1. Zr₄Pt₂As (space group Fd3̄m), neutral Pt-site vacancy, Pt-rich conditions: ML-r²SCAN ΔE_f 3.36 eV
2. InCoSb₂ (space group R3m), neutral Sb-site vacancy, Sb-rich conditions: ML-r2SCAN+rVV10 ΔE_f 1.56 eV
3. AgCd₂InS₄ (space group I4̄2m), neutral In-site vacancy, In-rich conditions: ML-r²SCAN ΔE_f 4.96 eV
4. Ga₂MoO₆ (space group Cmc2₁), neutral O-site vacancy, O-rich conditions: ML-r²SCAN ΔE_f 3.44 eV
5. Cd₂GeTe₄ (space group I4̄), neutral Te-site vacancy, Te-rich conditions: ML-r²SCAN ΔE_f 1.64 eV
6. Ti₂AlN (space group P6₃/mmc), neutral N-site vacancy, N-rich conditions: ML-r²SCAN ΔE_f 5.04 eV
7. TiTa₂NbB₄ (space group Pmm2), neutral Nb-site vacancy, Nb-rich conditions: ML-r²SCAN ΔE_f 4.65 eV
8. AgRhF₇ (space group Pnma), neutral Rh-site vacancy, Rh-rich conditions: ML-r²SCAN ΔE_f 9.21 eV
9. CaSc2O4 (space group Fd-3m), neutral Ca vacancy, Ca-rich: ML-r²SCAN ΔE_f 10.23 eV
10. HfZrN (space group Pmn2₁), neutral N-site vacancy, N-rich conditions: ML-r²SCAN ΔE_f 4.17 eV
11. SrLaHfIrO6 (space group Pc), neutral O vacancy, O-rich: ML-r²SCAN ΔE_f 4.54 eV
12. Cu5In2 (space group Ibam), neutral In vacancy, In-rich: ML-r²SCAN ΔE_f 1.19 eV
13. ZrB₂AsPPbO₁₀ (space group P2/c), neutral O-site vacancy, O-rich conditions: ML-r²SCAN ΔE_f 3.89 eV
14. Fe₉Co₈B₂ (space group Cmmm), neutral Co-site vacancy, Co-rich conditions: ML-r²SCAN ΔE_f 1.65 eV
15. Y₂Mg₂O₅ (space group R32), neutral O-site vacancy, O-rich conditions: ML-r²SCAN ΔE_f 6.65 eV
16. CH4N2S (space group Pmc21), neutral N vacancy, N-rich: ML-r2SCANh ΔE_f 2.45 eV
17. Ga₇InN₈ (space group Cm), neutral N-site vacancy, N-rich conditions: ML-r²SCAN ΔE_f 2.64 eV
18. Li₃In₂AgHAu₃ (space group P2₁/m), neutral Ag-site vacancy, Ag-rich conditions: ML-r²SCAN ΔE_f 0.46 eV
19. ScMgCu₁₀ (space group Pmmm), neutral Mg-site vacancy, Mg-rich conditions: ML-r²SCAN ΔE_f 2.05 eV
20. Mg₃Al (space group Fm3̄m), neutral Mg-site vacancy, Mg-rich conditions: ML-r²SCAN ΔE_f 0.08 eV
21. Sr₂GeSiP₄ (space group I4̄), neutral P-site vacancy, P-rich conditions: ML-r²SCAN ΔE_f 1.82 eV
22. ditantalum boride (space group I4/mcm), neutral B-site vacancy, B-rich conditions: ML-r²SCAN ΔE_f 3.10 eV
23. MgAl₂C₂ (space group P3̄m1), neutral Al-site vacancy, Al-rich conditions: ML-r²SCAN ΔE_f 4.63 eV
24. AlAgSn2SeS3 (space group P-1), neutral Se vacancy, Se-rich: ML-r2SCAN+rVV10 ΔE_f 2.36 eV
25. Ag₅Al₃ (space group C2/m), neutral Ag-site vacancy, Ag-rich conditions: ML-r²SCAN ΔE_f 0.38 eV
26. Sn₃Bi₂Sb₆ (space group R3̄m), neutral Bi-site vacancy, Bi-rich conditions: ML-r2SCAN+rVV10 ΔE_f 1.01 eV
27. Sc₃Pd₂Ga₄ (space group C2/m), neutral Pd-site vacancy, Pd-rich conditions: ML-r²SCAN ΔE_f 2.32 eV
28. Ta₂IrAl₃ (space group P4/mmm), neutral Al-site vacancy, Al-rich conditions: ML-r²SCAN ΔE_f 2.30 eV
29. Sc₃MgC (space group Pmmm), neutral C-site vacancy, C-rich conditions: ML-r²SCAN ΔE_f 1.85 eV
30. BiAsS (space group P1̄), neutral As-site vacancy, As-rich conditions: ML-r²SCAN ΔE_f 0.82 eV
31. SrCa₂Y₄ZnS₈ (space group C2/m), neutral S-site vacancy, S-rich conditions: ML-r²SCAN ΔE_f 4.95 eV
32. Ta₃Nb₄W₄ (space group C2/m), neutral W-site vacancy, W-rich conditions: ML-r²SCAN ΔE_f 3.35 eV